CsHgAcSe3 (Cm)
functional: ML-r²SCAN+rVV10
mean electron effective mass: 0.29 m_e

Na3TaO4 (Pnma)
functional: ML-DFT (r2SCAN)
mean electron effective mass: 0.53 m_e

C (P63/mmc), dilute Ir solute
functional: ML-r²SCAN+rVV10
heat of solution from its element: 5.61 eV

amorphous Ge23Si18Ga9Se18Te32
functional: ML-r²SCAN+D3
remark: a learned potential made the glass
predicted gap without tail states: 1.29 eV

Rb2NpTa3O12 (R-3m)
functional: ML-DFT (r2SCAN)
hole mass: 2.53 m_e

Bi2SiO5 (Cmc21), As on O's site
functional: ML-r²SCAN with HSE06 band edges
remark: further charges may be stable
transition level above valence band (+1/0): 1.96 eV

Ti-Sc-Zr-O glass (cation ratio Ti:Sc:Zr = 78:16:6)
functional: ML-DFT (r2SCAN)
remark: a learned potential made the glass
static dielectric constant: 29.3

BaPt4As6 (C2/c)
functional: ML-hybrid DFT (HSE06)
predicted band gap: 0.58 eV

ZnTa6O16 (Pm)
functional: ML-DFT (r2SCAN)
predicted band gap: 3.21 eV

Sr2Ni4Sn2Rh2Au (P63/mmc)
functional: ML-hybrid DFT (HSE06)
predicted band gap: 0.00 eV

Sc5Te6(001) surface (C2/m)
functional: ML-DFT (r2SCAN)
surface energy: 0.51 J/m2

CsRa2MgIBr6 (P21)
functional: ML-DFT (r2SCAN)
shear modulus: 7.8 GPa

film of Au5Sn on diamond(111)
functional: ML-DFT (r2SCAN)
interface energy: 3.56 J/m²

Sr0.5Ba0.5TiO3/AgTaO3 heterojunction on Sr0.5Ca0.5SnO3(001)
functional: an ML model of a dielectric-dependent hybrid with spin–orbit coupling
remark: this method failed a lab check
hole barrier from the first layer into the second: -0.25 eV

Cu(001) on a β-NaFeO2-type LiGaO2(010) substrate
functional: ML-r²SCAN+rVV10 with HSE06 band edges
electron barrier: 1.68 eV

Te-As-Pd-Si glass (11 at.% As, 10 at.% Pd and 5 at.% Si, balance Te)
functional: ML-r²SCAN+D3
remark: a learned potential made the glass
formation energy: -0.01 eV/atom